# Properties predicted by machine learning for materials that may not exist (not first-principles results)

crystal; space group; case; method; r2SCAN-calculated adsorption energy E_ads for CO [eV]
Mo2Be2Zn; I4/mmm; (110) surface; ML-r2SCAN meta-GGA; -2.22